Machine-learning estimates, not calculations

Calculations on tetragonal HfO<sub>2</sub>(100) covered by LaOF(100) with surrogate r2SCAN+rVV10 yield a separation work of 1.5 J m-2.